Rough figures, taken from calculations and perturbed at random

HfO2, +2 state of W on interstitial sites, monoclinic
functional: approximate HSE06
remark: The program warned of excitonic_instability at the lowest form or on the highest hop, so an electronic state may not be the lowest; At the highest saddle the closed shell isn't the lowest electronic state; If the spin changes on the way, to 2 unpaired electrons, the barrier in r2SCAN could be as low as 2.65 eV; If the spin changes on the way, to 2 unpaired electrons, the barrier in HSE06 could be as low as 2.78 eV
energy barrier for diffusion (excluding formation) (along [1 0 1]): 3.5 eV

HfZrO4 [Pc], Y atom occupying a Hf site, an ordered alloy
functional: approximate HSE06
remark: the host may rearrange around Y_Hf(+1)
ε(+1/0) − E_V: 0.06 eV

GaN [P63mc], mobile interstitial Ta in charge state +3, wurtzite
functional: approximate HSE06
remark: In r2SCAN a form with the displaced host atom further from the guest, or the host further rearranged, lies up to 0.2 eV below the lowest compact form
energy barrier for diffusion (excluding formation) (within the (0 0 1) plane): 1.72 eV

monoclinic ZrO2, complex of substitutional Sc on the Zr sublattice and a missing O atom
functional: approximate HSE06
transition level above valence band (+2/+1): 0.53 eV

α-Al2O3, Ge substituting for Al with Ca occupying one Al site as its nearest neighbour
functional: approximate HSE06
neutral complex dissociation energy: 5.5 eV

β-Ga2O3, C_O-Hf_Ga complex
functional: approximate HSE06
fixed-charge binding energy for C_O(-2) + Hf_Ga(+1) → C_O–Hf_Ga(-1): 0.71 eV

C [Fd-3m], 1NN complex of one Be atom in place of a host C atom with As occupying one C site
functional: approximate HSE06
binding energy (Fermi level at mid-gap): 2.43 eV

4H-SiC, B occupying one C site and the S_C substitutional defect on neighbouring sites
functional: approximate HSE06
binding energy when E_F lies at the conduction band's bottom: 0.24 eV

hexagonal BN, O substituting for N directly beside the B_N substitutional defect
functional: approximate HSE06
energy of the +1/0 transition below the conduction band bottom: 2.74 eV

diamond cubic Si, S-on-Si substitution and O at an interstitial site on neighbouring sites
functional: approximate HSE06
pair binding energy at total charge +1: 0.09 eV

crystalline InGaZnO4, with Ga and Zn ordered in rows, Al on Zn's site next to N on O's site
functional: approximate HSE06
energy lowering upon pairing, Al_Zn(+1) + N_O(-1) → Al_Zn–N_O(0): 1.08 eV

In2O3, Ti on interstitial sites in charge state +4, bixbyite
functional: approximate HSE06
remark: In r2SCAN a form with the displaced host atom further from the guest, or the host further rearranged, lies up to 0.2 eV below the lowest compact form
rate-limiting migration barrier (in all three dimensions): 1.37 eV

cubic Sc2O3 [Ia-3], F atom occupying an O site
functional: approximate HSE06
transition level above valence band (+1/0): 5.37 eV

wurtzite ZnO, nearest-neighbour configuration of an empty Zn lattice site and a vacancy on the Zn sublattice
functional: approximate HSE06
remark: v_Zn–v_Zn(-4) may not be converged
complex binding energy, v_Zn(-2) + v_Zn(-2) → v_Zn–v_Zn(-4): -1.42 eV

zinc-blende ZnSe, complex of a hydrogen atom at an interstitial site and a hydrogen interstitial
functional: approximate HSE06
binding energy of the complex formed via H_i(-1) + H_i(+1) → H_i–H_i(0): 2.53 eV

zinc-blende GaAs, Sn occupying one Ga site paired with As on the Ga sublattice at nearest-neighbour distance
functional: approximate HSE06
ε(+2/+1) − E_V: -0.24 eV